Estimates, from a fitted model

For each compound: ML-estimated a lattice parameter [nm]; ML-estimated mean atomic volume [Å³]; ML-estimated melting point [K]; ML-estimated θ_D [K]
PdFeCaSi2 (I4/mmm), 0.417 16.53 1500 380
ScCoZnSbO6 (R3), 0.531 11.12 1900 512
Zn7Nb6 (R-3m), 0.575 15.63 1600 398
Nd2H6S3O12 (R3c), 0.80 11.49 800 334
Ga7Mn12Zr2 (P-6), 0.73 14.50 1500 420
SbCr2 (P4/nmm), 0.398 16.34 1400 308
HoRu4Sn6 (I-42m), 0.70 20.1 1700 288
Ti4Sm2Sr6O17 (P63/mmc), 0.525 13.68 2200 471
CoMnMgGe (F-43m), 0.627 13.98 1300 410
Ti6NdO6 (P6/mmm), 0.568 11.70 2300 579
Au7Cu3Nd (R-3c), 0.84 16.95 1300 189
In2Ba3As6H6O18 (R-3), 0.77 14.25 990 279
IrTaAs (F-43m), 0.616 15.86 1900 260
BiKF4 (I41/a), 0.551 16.56 930 240
Sr2LiRuO6 (Fm-3m), 0.620 12.10 1500 377
PbMg3 (P63cm), 0.66 24.0 770 225
MoGaEu3O9 (P63), 0.81 12.63 1800 398
ZrYAs (I4/mmm), 0.400 22.2 2300 305
LaSiSn (P4/nmm), 0.449 25.4 1500 276
GaAlZr (P-62m), 0.437 17.70 1700 463
YZn4Co (P-62m), 0.71 16.16 1200 355
Ga3LaB4O12 (R32), 0.91 9.86 1500 544
Ag2ZnZr (Fm-3m), 0.66 17.45 1300 228
RbB3F3 (Fm-3m), 0.90 14.34 830 328
Al4NiSm2Si2 (I4/mmm), 0.417 18.59 1500 383
GdIn2Ru2 (I4/mmm), 0.557 20.0 1500 236
AlKCs2F6 (Fm-3m), 0.91 17.90 1100 268
GdTeSb (P4/nmm), 0.429 28.2 1700 224
AlAuTm (F-43m), 0.74 19.95 1600 245
Sn2CoCa2O7 (P-421m), 0.76 13.03 1800 403
Fe2Nb2O7 (P3121), 0.532 11.53 1600 445
Hf2GdSb2 (I4/mmm), 0.430 24.0 2100 207